Estimated by a model fitted to DFT

When Al on Ga's site next to Be on Ga's site in zinc-blende GaAs [F-43m] is calculated with ML-predicted HSE06, the binding energy (Fermi level at the conduction band's bottom) is -0.02 eV. We ran estimated HSE06 on vacancy-assisted Ta on Ca sites (with V_Ca) with charge -1 in CaF2 (fluorite-type) and found that its migration barrier is 2.62 eV. When the K-on-Zn substitution as a nearest neighbour of an interstitial Te atom in zinc-blende ZnTe is calculated with ML-HSE06, the binding energy (positive if they attract) (between neutral defects) is 0.9 eV. We ran ML-predicted HSE06 on Zn on the Zr site next to an O atom at an interstitial site in monoclinic ZrO2 [P21/c] and found that its fixed-charge binding energy for Zn_Zr(-2) + O_i(0) → Zn_Zr–O_i(-2) is 0.47 eV. When Sn in place of one Si atom next to an extra, interstitial H atom in 4H-SiC is calculated with ML-estimated HSE06, the binding energy (positive if they attract) (Sn_Si(0) + H_i(-1) → Sn_Si–H_i(-1)) is 0.14 eV. We ran estimated HSE06 on the Ti_Y-V_Y pair in bixbyite Y2O3 (remark: shallow levels aren't counted) and found that its transition level above valence band (-2/-3) is 4.61 eV. We ran estimated HSE06 on the Br_O-K_i complex in low quartz (SiO2) and found that its binding energy (positive if they attract) (between neutral defects) is 3.78 eV. When F on the O site paired with a Sb atom occupying a Ga site in β-Ga2O3 is calculated with estimated HSE06 (remark: shallow levels aren't counted), the +3/+1 level relative to the VBM is 2.64 eV. We ran surrogate HSE06 on Al on Ce's site next to As on O's site in cubic CeO2 and found that its binding energy of the neutral pair is 3.03 eV. When a complex of Ag in place of one B atom and the B vacancy in bulk hexagonal BN is calculated with ML-HSE06 (remark: shallow levels aren't counted), the -1/-2 thermodynamic level (from VBM) is 3.28 eV. When the Y_Ge substitutional defect adjacent to a single Si atom replacing Ge in rutile GeO2 is calculated with ML-HSE06, the binding energy (positive if they attract) (Si_Ge(0) + Y_Ge(+1) → Si_Ge–Y_Ge(+1)) is 0.41 eV. We ran ML-HSE06 on a single Al atom replacing Ga immediately neighbouring Se at a site normally held by Sb in zinc-blende GaSb [F-43m] and found that its fixed-charge binding energy (q = +1) is 0.12 eV.